Learned estimates of DFT results for real and hypothetical materials

Formula & Space group & Case & Theory & Remark & Result \\
\hline
amorphous Sb₄S₈₄Se₁₂ & - & - & ML-r2SCAN+rVV10 & a learned potential made the glass & mass density (ρ) 2.45 g/cm³ \\
rhombohedral bismuth yttrium selenide (Bi₃Y₂Se₂) & R3̄m & (0001) surface plane & ML-RPBE & - & RPBE-calculated hydrogen adsorption energy ΔE_H* 0.40 eV \\
monoclinic Al1 Cu3 Li1 O6 Sb1 & C2/c & - & ML-r²SCAN & - & bulk elastic modulus 135 GPa \\
hexagonal Ag1 As2 F12 & P6₃/mmc & - & ML-r2SCAN+rVV10 & without LO-TO splitting & highest-frequency Γ mode without LO–TO splitting 780 1/cm \\
amorphous B₀.₇Dy₀.₃O₁.₅ in contact with MoS₂ monolayer & - & - & ML-r2SCAN with hybrid band edges & a learned potential made the glass; this method failed a lab check; 4f levels left out & conduction band offset of the insulator with respect to the semiconductor 3.23 eV \\
Si/Zn0.25Mg0.75S on In0.125Ga0.875As(110) & - & - & ML-HSE06+SOC & this method failed a lab check & conduction band offset of the second layer with respect to the first layer 0.47 eV \\
trigonal Hf5 Ir1 Pd3 Rh9 Y14 & P3̄1m & - & ML-r²SCAN & - & ΔE_f -0.77 eV/atom \\
orthorhombic In1 N5 Si3 & P2₁2₁2₁ & Siᵢ & ML-DD-RSH-CAM & further charges may be stable & (+/0) charge transition level above the VBM 3.64 eV \\
Ra$_3$Zr$_3$Sn$_2$As$_4$O$_{21}$ & R-3c & radium-site dysprosium & ML-r2SCAN with HSE06 band edges & further charges may be stable; 4f levels left out & (+/0) charge transition level above the VBM 3.08 eV \\
cubic rubidium cadmium antimonide (RbCdSb) & P2₁3 & Sbᵢ & ML-r2SCAN+rVV10 with HSE06 band edges & further charges may be stable & (+/0) charge transition level above the VBM 0.31 eV \\
rhombohedral B2 Ca3 O6 & R3̄c & Al_B & ML-r2SCAN with HSE06 band edges & further charges may be stable & (+/0) charge transition level above the VBM 1.09 eV \\
amorphous Si₂₂In₅Se₇₃ & - & - & ML-r²SCAN & a learned potential made the glass & static relative permittivity 7.12 \\